Predictions of a model fitted to DFT for real and hypothetical materials (not simulated directly):

ML-r2SCAN+U run on Co2Si3O8 [#12], neutral O monovacancy, oxygen chemical potential at its upper limit finished: defect formation enthalpy ΔH_f = 5.92 eV
ML-r2SCAN run on La3Lu5Pd4 [#6], neutral Lu monovacancy, lutetium chemical potential at its upper limit finished: defect formation enthalpy ΔH_f = 1.86 eV
ML-r2SCAN run on Mn5SiB2 [#140], neutral Si monovacancy, silicon chemical potential at its upper limit finished: defect formation enthalpy ΔH_f = 2.87 eV
ML-r2SCAN run on CaRh4P2 [#136], neutral P monovacancy, phosphorus chemical potential at its upper limit finished: defect formation enthalpy ΔH_f = 3.50 eV
ML-r2SCAN run on Cr3WTe6 [R-3], neutral Cr vacancy, Cr-rich finished: defect formation enthalpy ΔH_f = 1.46 eV
ML-r2SCAN run on TaAuGa [#216], neutral Au monovacancy, gold chemical potential at its upper limit finished: defect formation enthalpy ΔH_f = 0.88 eV
ML-r2SCAN run on titanium digermanide (TiGe2) [#70], neutral Ge monovacancy, germanium chemical potential at its upper limit finished: defect formation enthalpy ΔH_f = 1.70 eV
ML-r2SCAN+U run on Rb4Bi2O5 [#8], neutral Bi monovacancy, bismuth chemical potential at its upper limit finished: defect formation enthalpy ΔH_f = 4.42 eV
ML-r2SCAN run on CuZr2N3 [R3m], neutral N vacancy, N-rich finished: defect formation enthalpy ΔH_f = 2.87 eV
ML-r2SCAN run on Ba5Y5AuSe9 [#71], neutral Y monovacancy, yttrium chemical potential at its upper limit finished: defect formation enthalpy ΔH_f = 1.60 eV
ML-r2SCAN+rVV10 run on La6GeSe5 [R-3], neutral La vacancy, La-rich finished: defect formation enthalpy ΔH_f = 2.49 eV
ML-r2SCAN+U run on Mg3V2O8 [Cmce], neutral Mg vacancy, Mg-rich finished: defect formation enthalpy ΔH_f = 9.62 eV